Surrogate-model predictions

At the ML-predicted r²SCAN+rVV10 level, Fm-3m Ag(111) on P-3m1 Li2CeP2(10-11) (remark: this method failed a lab check: work of separation) shows a work of separation per unit area of 1.21 J m-2.